Machine-learning estimates, not calculations

{"formula": "TiN(100)/SnTe(100) interface", "xc": "estimated r2SCAN+rVV10", "remark": "this method failed a lab check: work of separation", "ideal work of separation [J m⁻²]": 0.71}
{"formula": "Ce(001) bonded to Ga-terminated 211 MAX-type Ti2GaC(0001)", "xc": "estimated r2SCAN+rVV10", "remark": "this method has passed no lab check, and failed one on pairs that react", "ideal work of separation [J m⁻²]": 2.85}
{"formula": "Ta4N5(100)/KSmS2(0001) interface", "xc": "estimated r2SCAN+rVV10", "remark": "this method failed a lab check: work of separation", "ideal work of separation [J m⁻²]": 1.04}
{"formula": "Fm-3m La(111) on P6/mmm LaGa2(0001)", "xc": "estimated r2SCAN+rVV10", "ideal work of separation [J m⁻²]": 2.71}